crystal, symmetry, theory, interconnect figure of merit ρλ [×10⁻¹⁶ Ω m²]
rhombohedral Ti4AgGa2Al, "R-3m, No. 166", ML-r2SCAN, 21
monoclinic Y6Cu2S, "P21/c, No. 14", ML-r2SCAN, 43
tetragonal Ni2RhPtGe2, "P4mm, No. 99", ML-r2SCAN, 17
trigonal IrPdRh, "P3m1, No. 156", ML-r2SCAN, 5.2
Zr2CAs, P63/mmc, ML-r2SCAN, 13
trigonal La2Pd4GaSn, "P-3m1, No. 164", ML-r2SCAN, 13
SrCuZn, P-6m2, ML-r2SCAN, 12
cubic Fe2NiSi, "F-43m, No. 216", ML-r2SCAN, 9
MgCoZn2, I4/mmm, ML-r2SCAN, 19
orthorhombic Sc2SnAs, "Cmcm, No. 63", ML-r2SCAN, 28
hexagonal Y3Pd2U3, "P-62m, No. 189", ML-r2SCAN, 31
MoPd9Zn2, P4/mmm, ML-r2SCAN, 16
rhombohedral La3Ni7Co2, "R-3m, No. 166", ML-r2SCAN, 28
cubic Ba2CuAs7Au2, "F-43m, No. 216", ML-r2SCAN, 41
La4Zn3Bi8, Pbam, ML-r²SCAN+rVV10, 38
rhombohedral Dy3Mg2Ga7, "R-3m, No. 166", ML-r2SCAN, 22
monoclinic MoPd2Au2, "C2/m, No. 12", ML-r2SCAN, 15
orthorhombic Ca2Au5Ga3, "Ibam, No. 72", ML-r2SCAN, 19
tetragonal Gd4SiS3, "I4/mmm, No. 139", ML-r2SCAN, 23
orthorhombic LaPt2Ge2, "Fmm2, No. 42", ML-r2SCAN, 16
tetragonal La2V2O5N, "P4/mmm, No. 123", ML-r2SCAN, 41
monoclinic Zr4Au8As7, "P21/m, No. 11", ML-r2SCAN, 41
orthorhombic GaPt2Si2, "Pmc21, No. 26", ML-r2SCAN, 23
hexagonal Tm2Co7B3, "P6/mmm, No. 191", ML-r2SCAN, 25
trigonal Sn3Bi4Sb2Pd9, "P321, No. 150", ML-r2SCAN, 17
tetragonal Ta2Pt9Mn, "P4/mmm, No. 123", ML-r2SCAN, 52
tetragonal LaGa4Cu4, "P4/mmm, No. 123", ML-r2SCAN, 12
orthorhombic HfBa2Zn2Ga, "Pmc21, No. 26", ML-r2SCAN, 33
orthorhombic Sr6Li2Al, "Fmmm, No. 69", ML-r2SCAN, 28
tetragonal Tm2RhAl8, "P4/mmm, No. 123", ML-r2SCAN, 17
orthorhombic SrPtBi, "Pnma, No. 62", ML-r²SCAN+rVV10, 23
hexagonal Zr2Fe17, "P63/mmc, No. 194", ML-r2SCAN, 20